Estimates for ideal, clean interfaces

ML-r2SCAN+rVV10 gives Ni(001) on top of MoN-terminated MoN(11−20) (remark: this method has passed no lab check, and failed one on pairs that react) a work of separation W_sep of 3.78 J m-2. ML-r2SCAN+rVV10 predicts that P213 PtAl(111) on I4/mmm In(101) has a work of separation W_sep of 2.43 J m-2. ML-r2SCAN+rVV10 gives ZrRu(100) (Pm-3m)/Cr(110) (Im-3m) a work of separation W_sep of 4.79 J m-2. ML-r2SCAN+rVV10 gives SrPd2(111) (Fd-3m)/Si3N4(10-10) (P63/m) (remark: this method failed a lab check: work of separation) a work of separation W_sep of 2.38 J m-2. ML-r2SCAN+rVV10 predicts that Mo(110) on top of YAlO3(010) (remark: this method failed a lab check: a work of adhesion's change between two substrates) has a work of separation W_sep of 2.77 J m-2. ML-r2SCAN+rVV10 predicts that Zr(10-11) (P63/mmc)/BN(0001) (P63/mmc) (remark: this method failed a lab check: work of separation) has a work of separation W_sep of 0.49 J m-2. ML-r2SCAN+rVV10 gives Ta3B2(111) (P4/mbm)/Pt2Ge(10-10) (P-62m) a work of separation W_sep of 4.5 J m-2. ML-r2SCAN+rVV10 predicts that P-6m2 ZrTe(10-11) on I-43m Pd16S7(110) has a work of separation W_sep of 3.17 J m-2. ML-r2SCAN+rVV10 gives Ta2Ni(110) (I4/mcm)/Mo5Ge3(110) (I4/mcm) a work of separation W_sep of 4.84 J m-2. ML-r2SCAN+rVV10 predicts that BaPd(010) (Cmcm)/Ti2O3(11-20) (R-3c) has a work of separation W_sep of 0.89 J m-2. ML-r2SCAN+rVV10 gives I-42m Cu2ZnGeS4(001) on Fm-3m LiBr(100) a work of separation W_sep of 0.46 J m-2. ML-r2SCAN+rVV10 predicts that IrO2(110) (P42/mnm)/Ag3Sn(100) (Pmmn) has a work of separation W_sep of 1.85 J m-2.